Estimates, from a fitted model

compound | ML-estimated elastic constant C12 [GPa]
TlNiF3: 56
cubic Ti2Ga2O7 (space group Fd-3m): 150